* amorphous SiO2/HfO2 with an oxide layer of 75% Ba and 25% Nd: ML-r2SCAN (remark: a learned potential made the glass; this method failed a lab check; the HfO2 is largely crystalline) V_th shift -1.200 V
* SiO₂/HfO₂ (amorphous, oxide dipole layer with Po/Nb = 50/50): ML-r2SCAN (remark: a learned potential made the glass; this method failed a lab check; the HfO2 is largely crystalline) V_th shift -0.790 V
* SiO₂/HfO₂ (amorphous, oxide dipole layer with Pm/Sc = 75/25): ML-r2SCAN (remark: a learned potential made the glass; this method failed a lab check; the HfO2 is largely crystalline) V_th shift -0.469 V
* SiO₂/HfO₂ (amorphous, oxide dipole layer with Ce/Sc = 50/50): ML-r2SCAN (remark: a learned potential made the glass; this method failed a lab check; the HfO2 is largely crystalline) V_th shift -0.382 V
* SiO₂/HfO₂ (amorphous, oxide dipole layer with Ga/La = 50/50): ML-r2SCAN (remark: a learned potential made the glass; this method failed a lab check; the HfO2 is largely crystalline) V_th shift -0.357 V
* amorphous SiO2/HfO2 with an oxide layer of 75% Ge and 25% Ti: ML-r2SCAN (remark: a learned potential made the glass; this method failed a lab check; the HfO2 is largely crystalline) V_th shift -0.070 V
* SiO₂/HfO₂ (amorphous, oxide dipole layer with Y/Mo = 50/50): ML-r2SCAN (remark: a learned potential made the glass; this method failed a lab check; the HfO2 is largely crystalline) V_th shift -0.264 V
* SiO₂/HfO₂ (amorphous, oxide dipole layer with Nd/Th = 75/25): ML-r2SCAN (remark: a learned potential made the glass; this method failed a lab check; the HfO2 is largely crystalline) V_th shift -0.516 V
* amorphous SiO₂/HfO₂ with a mixed-oxide dipole layer (50% Ag, 50% Zr, 10.9×10¹⁴ cations/cm²): ML-r2SCAN (remark: a learned potential made the glass; this method failed a lab check; the HfO2 is largely crystalline) V_th shift -0.677 V
* SiO₂/HfO₂ (amorphous, oxide dipole layer with Mo/Ac = 75/25): ML-r2SCAN (remark: a learned potential made the glass; this method failed a lab check; the HfO2 is largely crystalline) V_th shift -0.391 V
* SiO₂/HfO₂ (amorphous, oxide dipole layer with Po/Li = 50/50): ML-r2SCAN (remark: a learned potential made the glass; this method failed a lab check; the HfO2 is largely crystalline) V_th shift -1.030 V
* SiO₂/HfO₂ (amorphous, oxide dipole layer with Sr/Yb = 75/25): ML-r2SCAN (remark: a learned potential made the glass; this method failed a lab check; the HfO2 is largely crystalline) V_th shift -0.976 V
* SiO₂/HfO₂ (amorphous, oxide dipole layer with Sr/Ce = 75/25): ML-r2SCAN (remark: a learned potential made the glass; this method failed a lab check; the HfO2 is largely crystalline) V_th shift -0.912 V
* SiO₂/HfO₂ (amorphous, oxide dipole layer with W/Mg = 75/25): ML-r2SCAN (remark: a learned potential made the glass; this method failed a lab check; the HfO2 is largely crystalline) V_th shift -0.194 V
* SiO₂/HfO₂ (amorphous, oxide dipole layer with Te/Ti = 75/25): ML-r2SCAN (remark: a learned potential made the glass; this method failed a lab check; the HfO2 is largely crystalline) V_th shift -0.784 V
* SiO₂/HfO₂ (amorphous, oxide dipole layer with B/Ca = 75/25): ML-r2SCAN (remark: a learned potential made the glass; this method failed a lab check; the HfO2 is largely crystalline) V_th shift -0.463 V
* SiO₂/HfO₂ (amorphous, oxide dipole layer with Ba/Sm = 50/50): ML-r2SCAN (remark: a learned potential made the glass; this method failed a lab check; the HfO2 is largely crystalline) V_th shift -1.003 V
* SiO₂/HfO₂ (amorphous, oxide dipole layer with Be/Sn = 50/50): ML-r2SCAN (remark: a learned potential made the glass; this method failed a lab check; the HfO2 is largely crystalline) V_th shift 0.024 V
* SiO₂/HfO₂ (amorphous, oxide dipole layer with In/Sr = 50/50): ML-r2SCAN (remark: a learned potential made the glass; this method failed a lab check; the HfO2 is largely crystalline) V_th shift -0.776 V
* SiO₂/HfO₂ (amorphous, oxide dipole layer with Y/Nd = 75/25): ML-r2SCAN (remark: a learned potential made the glass; this method failed a lab check; the HfO2 is largely crystalline) V_th shift -0.447 V
* SiO₂/HfO₂ (amorphous, oxide dipole layer with Sn/W = 75/25): ML-r2SCAN (remark: a learned potential made the glass; this method failed a lab check; the HfO2 is largely crystalline) V_th shift -0.129 V
* SiO₂/HfO₂ (amorphous, oxide dipole layer with Ag/V = 75/25): ML-r2SCAN (remark: a learned potential made the glass; this method failed a lab check; the HfO2 is largely crystalline) V_th shift -0.843 V
* SiO₂/HfO₂ (amorphous, oxide dipole layer with Ge/C = 75/25): ML-r2SCAN (remark: a learned potential made the glass; this method failed a lab check; the HfO2 is largely crystalline) V_th shift -0.186 V
* SiO₂/HfO₂ (amorphous, oxide dipole layer with Ga/Gd = 50/50): ML-r2SCAN (remark: a learned potential made the glass; this method failed a lab check; the HfO2 is largely crystalline) V_th shift -0.207 V